compound & space group & functional & remark & result \\
\hline
MnPd5As & P4/mmm & ML-r2SCAN & probably metallic, and in good metals electrons carry most of the heat & minimum lattice thermal conductivity 0.87 W/(m K) \\
Sr5S & P4/mmm & ML-r2SCAN & - & unscreened plasma energy of free electrons 2.06 eV \\
cubic LaZn (110)/fcc Cu (110), fit 4 & - & ML-r2SCAN+rVV10 & - & contact potential -1.37 eV \\
MgCdHfO4 & Imma & ML-r2SCAN & - & predicted least direct gap with spin-orbit coupling 3.23 eV \\
Co-Rh-Au compound CoRh₂Au & R3m, #160 & ML-r2SCAN & - & magnetic moment 0.609 μB/atom \\
Ba2CrSi & Amm2 & ML-r2SCAN & - & elastic constant (C12) 13 GPa \\
rubidium copper nitride RbCuN₂ & P4₂/mmc, #131 & ML-r2SCAN & - & vibrational free energy (100 K) 57.4 meV/atom \\
AgCoPaO4 & Imma & ML-r2SCAN+U & - & magnetic moment 0.001 μB/atom \\